Estimated by a model fitted to DFT

- ZnO (11-20) (P6₃mc) on a CeO₂ (110) (Fm-3m) substrate: estimated r²SCAN+rVV10 work of separation 1 J/m²
- CuSe₂ (101) (Pnnm) on an YSi₂ (001) (I4₁/amd) substrate: estimated r²SCAN+rVV10 work of separation 1.8 J/m²
- MgI₂ (01-11) (P-3m1) on a BaSnO₃ (110) (Pm-3m) substrate: estimated r²SCAN+rVV10 work of separation 0.9 J/m²
- Fm-3m Au(100) on R3m KBrO3(11-20): estimated r²SCAN+rVV10 (remark: this method failed a lab check: work of separation) work of separation 0.5 J/m²
- Im-3m Fe(100) on F-43m GaP(100): estimated r²SCAN+rVV10 (remark: this method failed a lab check: work of separation) work of separation 2.9 J/m²
- TiAl₃ (001) (I4/mmm) on a Bi₂Ti₄O₁₁ (100) (C2/c) substrate: estimated r²SCAN+rVV10 (remark: this method failed a lab check: work of separation) work of separation 1.2 J/m²
- Rh (111) on β-silicon nitride-type Si₃N₄ (10−10): estimated r²SCAN+rVV10 (remark: this method failed its lab check) work of separation 2.8 J/m²
- GeS (001) (Pnma) on a RbLuSe₂ (0001) (R-3m) substrate: estimated r²SCAN+rVV10 work of separation 0.3 J/m²
- TbMg (110) (Pm-3m) on a Ba₂ZnO₃ (001) (C2/c) substrate: estimated r²SCAN+rVV10 (remark: this method failed a lab check: work of separation) work of separation 1.2 J/m²
- Cr (110) (Im-3m) on a Mo₂N (001) (I4₁/amd) substrate: estimated r²SCAN+rVV10 work of separation 3.9 J/m²
- Fd-3m HfMo2(100) on Fm-3m PtSn2(111): estimated r²SCAN+rVV10 work of separation 3.1 J/m²
- R-3m KNdTe2(10-14) on P31c Si3N4(10-10): estimated r²SCAN+rVV10 work of separation 1.4 J/m²
- P-3m1 Pr2O2S(0001) on Pnnm InS(101): estimated r²SCAN+rVV10 work of separation 0.7 J/m²
- Ta (110) on Pt-terminated PtCoO₂ (0001): estimated r²SCAN+rVV10 (remark: this method has passed no lab check, and failed one on pairs that react) work of separation 7.1 J/m²
- Cu (111) (Fm-3m) on a FeSe₂ (001) (Pnnm) substrate: estimated r²SCAN+rVV10 (remark: this method failed a lab check: work of separation) work of separation 1.9 J/m²
- Pmmn RuB2(100) on Im-3m W(100): estimated r²SCAN+rVV10 work of separation 5.1 J/m²